A fitted model's guesses for known or invented materials (not first-principles results)

Calculations on TeMoH13N3O8 (C2/c) with ML-r2SCAN+rVV10 yield a hole eff. mass of 12.0 m_0. Calculations on triclinic C12H17ClN4O (P-1) with ML-r2SCAN+rVV10, averaged at 300 K yield a direction-averaged hole mass of 9.0 m_0. Calculations on Ba5As2O2 (Fmmm) with ML-r2SCAN+rVV10 yield a hole eff. mass of 0.67 m_0. With ML-r2SCAN, we obtain for hexagonal AlN2Nb (P63/mmc) a hole eff. mass of 0.40 m_0. With ML-r2SCAN+rVV10, we obtain for monoclinic CrN2O10P2SiTe (Pc) a hole eff. mass of 16.3 m_0. Calculations on K2Sr2IBr2Cl3 (Cmcm) with ML-r2SCAN+rVV10 yield a hole eff. mass of 2.95 m_0. With ML-r2SCAN+rVV10, we obtain for tetragonal C11H15P3O3S (I-4) a hole eff. mass of 11.7 m_0. With ML-r2SCAN+rVV10, we obtain for orthorhombic InSe3YZn (Pnma) a hole eff. mass of 0.74 m_0. With ML-r2SCAN, we obtain for monoclinic CuF5Na (C2/c) a hole eff. mass of 0.96 m_0. Calculations on triclinic C13H19Cl2NO (P-1) with ML-r2SCAN+rVV10 yield a hole eff. mass of 11.3 m_0. Calculations on CaRhF5 (C2/c) with ML-r2SCAN yield a hole eff. mass of 5.2 m_0. Calculations on K2Cd2PoO6 (C2/m) with ML-r2SCAN yield a hole eff. mass of 5.1 m_0. Calculations on monoclinic RbSe5Tl (Cm) with ML-r2SCAN+rVV10 yield a hole eff. mass of 0.76 m_0. With ML-r2SCAN, we obtain for triclinic Bi6F8O5 (P1) a hole eff. mass of 8.9 m_0. With ML-r2SCAN, we obtain for monoclinic Cs3HO8S2 (C2/c) a hole eff. mass of 21.2 m_0. With ML-r2SCAN, we obtain for triclinic Na3O6Ru2Zn (P-1) a hole eff. mass of 6.2 m_0. With ML-r2SCAN, we obtain for trigonal Fr3O8V2Y (P-3m1) a hole eff. mass of 4.8 m_0. Calculations on monoclinic Al3GaN4 (Cm) with ML-r2SCAN+rVV10 yield a hole eff. mass of 1.56 m_0. With ML-r2SCAN+rVV10, we obtain for rhombohedral AsSi (R3m) a hole eff. mass of 0.33 m_0. Calculations on monoclinic Se2Tb (C2/m) with ML-r2SCAN+rVV10 yield a hole eff. mass of 0.55 m_0. Calculations on Co2Ta2O7 (C2/m) with ML-r2SCAN yield a hole eff. mass of 9.1 m_0. Calculations on triclinic Bi4Pb7Te13 (P-1) with ML-r2SCAN+rVV10 yield a hole eff. mass of 0.40 m_0. With ML-r2SCAN+rVV10, we obtain for Si18H4F10N2O (P1) a hole eff. mass of 1.22 m_0. Calculations on monoclinic Cr3La2O14Sb3 (C2/m) with ML-r2SCAN+U yield a hole eff. mass of 6.8 m_0. With ML-r2SCAN, we obtain for monoclinic CeNa4NiS15TbY6 (C2) a hole eff. mass of 21.3 m_0. With ML-r2SCAN, we obtain for triclinic AgCaF6 (P-1) a hole eff. mass of 6.5 m_0. Calculations on orthorhombic AgCeS3Sr (Cmcm) with ML-r2SCAN+rVV10 yield a hole eff. mass of 28.7 m_0. With ML-r2SCAN, we obtain for monoclinic CsLi2O12Si4Ta (C2) a hole eff. mass of 6.4 m_0. Calculations on triclinic C17H13BrFNO (P-1) with ML-r2SCAN+rVV10 yield a hole eff. mass of 9.4 m_0. With ML-r2SCAN+U, we obtain for orthorhombic Ba2F6Ni (Cmce) a hole eff. mass of 19.8 m_0. With ML-r2SCAN+rVV10, we obtain for triclinic FH13Nb2O2S16 (P-1) a hole eff. mass of 7.9 m_0. With ML-r2SCAN+rVV10, we obtain for tetragonal BiHK2Sr (P4/mmm) a hole eff. mass of 0.41 m_0.